A fitted model's guesses for possibly hypothetical materials (not simulated directly):

Compound & Space group & Functional & Volume-normalised absorption cross-section of a small spherical particle in water over 400–700 nm [μm²/μm³] \\
\hline
BiSc$_3$Te$_2$ & Cmmm & ML-r2SCAN+rVV10 & 15 \\
Ag$_{32}$Ni$_9$Re$_9$Pr$_2$La$_2$ & Pmma & ML-r²SCAN & 17 \\
BaY2Zn2Au2 & R-3m & ML-r²SCAN & 27 \\
Ni$_3$Zn$_2$AlSc$_{12}$ & P3m1 & ML-r²SCAN & 18 \\
Ga$_2$Au$_2$La$_3$ & C2/m & ML-r²SCAN & 24 \\
Ag$_{16}$Ni$_9$La$_2$ & Immm & ML-r²SCAN & 20 \\
TiReO2N & Pmma & ML-r²SCAN & 16 \\
RhRuGa$_4$ & P2$_1$/c & ML-r²SCAN & 10 \\
Sc2MnRu & R3m & ML-r²SCAN & 13 \\
Hf$_3$Au$_7$Sr$_2$ & Fm$\bar{3}$ & ML-r²SCAN & 21 \\
GaFe$_{10}$GeRh$_4$ & I4/mmm & ML-r²SCAN & 13 \\
AgAuTeSe3 & P63/mmc & ML-r²SCAN & 14 \\